Estimates, from a fitted model

For each compound: ML-estimated static dielectric constant; ML-estimated band gap [eV]; ML-estimated volume per atom [Å³]; ML-estimated melting point [K]
NaNdSnO$_{4}$: 15, 4.41, 13.65, 1900
GeK2MgO4: 7.6, 5.19, 15.49, 1500
ordered Al$_{0.7}$Ga$_{0.3}$P: 10, 2.44, 20.4, 2000
K$_{4}$YbCu$_{4}$AgSe$_{8}$: 13, 0.74, 24.4, 1000
BaV$_{2}$GeO$_{8}$: 11, 2.93, 14.43, 1400
Ti$_{0.7}$Ce$_{0.3}$Br$_{2.87}$: 7.3, 2.04, 30.0, 780
Co$_{3}$BO$_{4}$S: 9, 2.22, 11.07, 1400
Cs2AgBr3: 6.7, 4.04, 38.5, 710
MnCrO$_{3}$: 16, 1.75, 9.69, 2000
SrTb$_{2}$ZnO$_{5}$: 18, 4.56, 13.45, 2000
Ba$_{2}$GdNbS$_{6}$: 35, 1.53, 24.9, 1800
MgHfNb$_{2}$O$_{8}$: 22, 4.36, 11.42, 1900
AlTiNbO$_{6}$: 26, 3.45, 10.67, 1900
CoCaO2: 14, 2.49, 12.45, 1900
P-3 Ba2Cs2Ge2O7: 10, 4.90, 20.0, 1400
CuZrNb$_{2}$O$_{8}$: 29, 1.98, 11.38, 1800